Estimates, from a fitted model

# ML-estimated Debye characteristic temperature [kelvins]; ML-estimated heat of formation [eV/atom]; ML-estimated bulk modulus B [GPa]; ML-estimated thermal conductivity [W/(m K)]
ZrAgRbTe$_{3}$ = 145 -0.9 26.6 0.53
RbGaTe2 (I-42d) = 145 -0.8 18.1 1.33
W$_{2}$Ir$_{3}$La = 255 -0.39 238 10.1
YbH6Sc3O9 = 525 -2.6 95 3.93
HfSbIr = 274 -1.0 170 7.5
CuGe$_{2}$ = 321 0.02 91 39.3
Rh$_{7}$Sn$_{4}$Sm$_{3}$ = 273 -0.8 139 23.6
Mg2Al5GeB2 = 495 -0.17 82 20.0
ZnLiF$_{3}$ (Pm$\bar{3}$m, #221) = 472 -2.8 81 4.14
La$_{2}$Si$_{3}$CdO$_{10}$ = 437 -3.2 113 1.73
Ba$_{1.8}$Sr$_{0.2}$CuO$_{3}$ = 342 -2.3 96 1.61
Pr2Pt1.98Ru0.02O7 = 401 -2.2 193 4.78
Rh$_{3}$Sb$_{14}$ = 235 -0.23 80 3.78
Co3Ge = 391 -0.13 192 25.4
Mn$_{0.9}$Nb$_{0.1}$ = 428 -0.09 125 8.0
Ga$_{2}$Ag$_{2}$Se$_{6}$Si = 207 -0.56 42.7 0.51
Sm(AlGe)2 = 312 -0.55 77 29.1
Cu$_{0.03}$Ta$_{0.9}$Nb$_{0.1}$S$_{2}$ = 252 -1.2 58 6.8
BiGeSe3 = 185 -0.34 39.1 0.91
OsCrBaP$_{2}$ = 307 -0.75 77 8.2
YbP$_{2}$ = 320 -1.1 82 3.91
Co1.7Fe0.3CrGa = 395 -0.17 185 6.9
AuMn$_{3}$ = 294 -0.11 88 17.2
GaBTa (Cmcm, #63) = 427 -0.46 202 26.7
Sn$_{4}$Cu$_{2}$O = 208 -0.34 72 16.3
Cu$_{2}$Ta (Fd$\bar{3}$m, #227) = 329 -0.01 186 37.1
FeGeTe$_{3}$ = 178 -0.18 32.7 1.66
IrVSi = 412 -0.69 227 9.4
Cd$_{2}$N$_{7}$Mo$_{2}$ (Fd$\bar{3}$m, #227) = 363 0.08 121 9.1
TiNb$_{3}$ = 260 -0.06 151 19.0
Sr$_{2}$CuTe$_{0.35}$W$_{0.65}$O$_{6}$ (I4/m, #87) = 380 -2.4 135 2.30
CaCo$_{1.302}$Cd$_{0.558}$As$_{2}$ = 262 -0.62 64 8.3